Estimates for ideal, clean interfaces

orthorhombic Ca2SnO4(010) with a cubic RuAl(111) overlayer was studied in surrogate r2SCAN+rVV10 (remark: this method failed a lab check: work of separation), where its separation work equals 2.59 J m-2.
Within surrogate r2SCAN+rVV10, tetragonal TaMoN(001) with an orthorhombic V3B4(110) overlayer is found to have a separation work of 3.64 J m-2.
hexagonal Co(10-10) with an orthorhombic CaAg(111) overlayer was studied in surrogate r2SCAN+rVV10, where its separation work equals 2.46 J m-2.
Within surrogate r2SCAN+rVV10, cubic KBr(100) with an orthorhombic YCuS2(100) overlayer is found to have a separation work of 0.32 J m-2.
cubic KCl(110) with a C15 YPt2(110) overlayer was studied in surrogate r2SCAN+rVV10 (remark: this method failed a lab check: work of separation), where its separation work equals 0.58 J m-2.
Within surrogate r2SCAN+rVV10, rhombohedral GaF3(10-14) with a trirutile MgSb2O6(101) overlayer is found to have a separation work of 1.08 J m-2.
tetragonal TlInSe2(110) with an orthorhombic Ag2O3(010) overlayer was studied in surrogate r2SCAN+rVV10, where its separation work equals 1.9 J m-2.
tetragonal BaO2(110) with a hexagonal Sm(0001) overlayer was studied in surrogate r2SCAN+rVV10 (remark: this method failed a lab check: work of separation), where its separation work equals 4.24 J m-2.
Within surrogate r2SCAN+rVV10, orthorhombic SrCaSi(101) with a WC-type MoP(10-11) overlayer (remark: this method failed a lab check: work of separation) is found to have a separation work of 2.01 J m-2.
Within surrogate r2SCAN+rVV10, tetragonal CaHI(001) with an orthorhombic Ir2Si(001) overlayer (remark: this method failed a lab check: work of separation) is found to have a separation work of 0.45 J m-2.
hexagonal BeO(10-10) with a bcc Na(111) overlayer was studied in surrogate r2SCAN+rVV10 (remark: this method failed a lab check: work of separation), where its separation work equals 0.5 J m-2.
tetragonal NbAs(001) with a cubic LaMg2(100) overlayer was studied in surrogate r2SCAN+rVV10, where its separation work equals 2.81 J m-2.
Within surrogate r2SCAN+rVV10, F-43m InP(110) on Fd-3m MgRh2O4(110) is found to have a separation work of 2.52 J m-2.
orthorhombic CaCl2(110) with a β-W(110) overlayer was studied in surrogate r2SCAN+rVV10 (remark: this method failed a lab check: work of separation), where its separation work equals 0.73 J m-2.
orthorhombic V2MoO8(010) with a trigonal CaZn2As2(0001) overlayer was studied in surrogate r2SCAN+rVV10, where its separation work equals 1.07 J m-2.
δ-Ni2Si(100) with a cubic Pd16S7(110) overlayer was studied in surrogate r2SCAN+rVV10, where its separation work equals 3.48 J m-2.
SiO2(001) [P4_12_12] with a rhombohedral BaNiF6(10-10) overlayer was studied in surrogate r2SCAN+rVV10, where its separation work equals 1.23 J m-2.
tetragonal BaSrTi2O6(100) [perovskite (110)] with a cubic CoGa(110) overlayer was studied in surrogate r2SCAN+rVV10 (remark: this method failed a lab check: work of separation), where its separation work equals 1.09 J m-2.
R-3c InF3(0001) on P21/m In6S7(001) was studied in surrogate r2SCAN+rVV10, where its separation work equals 0.41 J m-2.
trigonal Te(10-10) with a PbFCl-type LaSF(101) overlayer was studied in surrogate r2SCAN+rVV10, where its separation work equals 0.32 J m-2.
Within surrogate r2SCAN+rVV10, hexagonal NiSb(10-11) with a cubic TiIr3(100) overlayer is found to have a separation work of 3.78 J m-2.
Pm-3m Pd3Sn(110) on Pm-3m MgPd(110) was studied in surrogate r2SCAN+rVV10, where its separation work equals 2.88 J m-2.
cubic VH2(111) with a cubic Mo3Ge(100) overlayer was studied in surrogate r2SCAN+rVV10, where its separation work equals 3.05 J m-2.
orthorhombic ScGe(001) with a cubic CoAl(110) overlayer was studied in surrogate r2SCAN+rVV10, where its separation work equals 2.76 J m-2.